| Compound | Symmetry | System | Method | Remark | Result |
|---|---|---|---|---|---|
| Y5Mg13Cu5 | Cmcm | - | ML-DFT-r2SCAN | - | estimated energy gap 0.00 eV |
| SrMg₂V₂O₈(101) surface | I4₁cd | from the bulk band edges | ML-r²SCAN+U | - | ionization potential 6.81 eV |
| Fm3̄m NiSi₂(110) on top of R3̄m Bi₂Se₃(0001) | - | - | ML-r²SCAN+rVV10 | this method failed a lab check | interfacial work of separation 0.39 J/m^2 |
| DyZr₃N₂ | C2/c | - | ML-DFT-r2SCAN | - | bulk modulus K 139 GPa |
| W₅Ga₃ | I4/mcm | - | ML-DFT-r2SCAN | without LO-TO splitting | highest Γ-point phonon frequency 304 cm-1 |
| LuB₂/CdS(0001̄) | - | - | ML-DFT-r2SCAN | - | interfacial energy -0.85 J/m^2 |
| Ca2SrF6 | P21/c | at 300 K | ML-r²SCAN+U | - | lattice thermal conductivity without isotope scattering 2.05 W/(m·K) |
| Ti4Sb3Te4S6 | P4/mnc | - | ML-DFT-r2SCAN | - | plasma frequency ωp 2.15 eV |